Machine-learning estimates, not calculations

We ran ML-predicted HSE06 on the C-on-B substitution adjacent to the Li_B substitutional defect in cubic BN (remark: shallow levels aren't counted) and found that its ε(0/-1) − E_V is 1.12 eV. When the In_P-Zn_In pair in ZB InP is calculated with surrogate HSE06 (remark: shallow levels aren't counted), the +1/0 thermodynamic level (from VBM) is 0.59 eV. We ran estimated HSE on a complex of Hf-site Ta and the vanadium interstitial in monoclinic hafnium(IV) oxide (remark: shallow levels aren't counted) and found that its (+/0) donor level above the valence band is 4.23 eV. We ran surrogate HSE06 on a complex of the W_Zr substitutional defect and Sn substituting for Zr at nearest-neighbour separation in baddeleyite (ZrO2) (remark: shallow levels aren't counted) and found that its (+2/+1) level measured from the valence band maximum is 3.03 eV. When the 1NN complex of Ti substituting for Si with the Ti-on-Si substitution in 4H-SiC is calculated with ML-predicted HSE06 (remark: shallow levels aren't counted), the 0/-1 level, VBM-referenced is 2.85 eV. We ran ML-HSE06 on the Te_O-F_i pair in alpha-Al2O3 (remark: shallow levels aren't counted) and found that its ε(+5/+4) referenced to the valence band edge is 0.1 eV. When an In atom occupying a Hf site paired with a V_Si vacancy in zircon-type HfSiO4 is calculated with surrogate HSE06 (remark: shallow levels aren't counted), the ε(-1/-2) above the valence band maximum is 2.58 eV. We ran ML-estimated HSE06 on Ta on the Zr site next to a vacancy on the Si site in zircon-type ZrSiO4 (remark: shallow levels aren't counted) and found that its -3/-4 thermodynamic level (from VBM) is 6.44 eV. When interstitial H paired with a single Mn interstitial at nearest-neighbour distance in wurtzite AlN (space group P63mc) is calculated with ML-HSE06 (remark: shallow levels aren't counted), the (+2/+1) level measured from the valence band maximum is 2.08 eV. We ran ML-estimated HSE06 on Na on Si's site next to S on O's site in α-quartz SiO2 (remark: shallow levels aren't counted) and found that its ε(+1/-1) referenced to the valence band edge is 2.74 eV. When the nearest-neighbour pair of interstitial Ni and interstitial Fe in tetragonal rutile SnO2 is calculated with surrogate HSE06 (remark: shallow levels aren't counted), the location of ε(+4/+3) above the valence band edge is 1.21 eV. We ran ML-HSE06 on a K_i interstitial paired with an extra, interstitial N atom in rutile GeO2 (remark: shallow levels aren't counted) and found that its ε(+4/+3) above the valence band maximum is 0.01 eV.